Machine-learning estimates, not calculations

At the ML-estimated r2SCAN+rVV10 level, the tetragonal Ba2Nb5O9(001)/β-PbF2(111) interface (remark: this method failed a lab check: work of separation) shows a work of separation of 0.9 J/m². At the ML-estimated r2SCAN+rVV10 level, P-6m2 WN(10-10) on Fm-3m AcH2(110) shows a work of separation of 1.9 J/m².